ML-r²SCAN+rVV10 gives Sr5Sb4 (Cmce, no. 64) an elastic tensor component C33 of 64 GPa. ML-r²SCAN predicts that Ta5Cr4Al (P4/mmm, no. 123) has an elastic tensor component C33 of 306 GPa. ML-r²SCAN predicts that ordered Hf3Al1.5In1.5Sn2Pt (P6_3/mmc, no. 194) has an elastic tensor component C33 of 180 GPa. ML-r²SCAN gives LaGa2Sb2 (C2/m, no. 12) an elastic tensor component C33 of 93 GPa. ML-r²SCAN predicts that Mn5Mg3 (Cmmm, no. 65) has an elastic tensor component C33 of 84 GPa. ML-r²SCAN predicts that La4Ir3Pd (Pmm2) has an elastic tensor component C33 of 118 GPa. ML-r²SCAN predicts that La5Ga (Cmmm, no. 65) has an elastic tensor component C33 of 48 GPa. ML-r²SCAN predicts that Ba4Al7Ga7Ni (C2/m, no. 12) has an elastic tensor component C33 of 99 GPa. ML-r²SCAN gives RbNa2NiO2 (I4/mmm) an elastic tensor component C33 of 77 GPa. ML-r²SCAN predicts that SrCu2B2C (I4/mmm, no. 139) has an elastic tensor component C33 of 196 GPa. ML-r²SCAN predicts that PbHo2S4 (Pnma, no. 62) has an elastic tensor component C33 of 107 GPa. ML-r²SCAN predicts that Co6AlAs (P4/mmm, no. 123) has an elastic tensor component C33 of 242 GPa.